Within ML-r²SCAN+U, the lead–tin anti-site defect pair in PbSn7O12 (space group Im-3) (charge: 0) is found to have a close anti-site pair energy of 0.59 eV. Within ML-r²SCAN, Si and Sn on each other's sites in Cd2SnSiP4 (space group I-4) (charge: 0) is found to have a close anti-site pair energy of 0.11 eV. The calcium–silicon anti-site defect pair in LaCa3Si2 (space group Imma) (charge: 0) was studied in ML-r²SCAN, where its close anti-site pair energy equals 3.06 eV. The bismuth–rubidium anti-site defect pair in Rb3Bi2Cl9 (space group P-3m1) (charge: 0) was studied in ML-r²SCAN+rVV10, where its close anti-site pair energy equals 2.32 eV.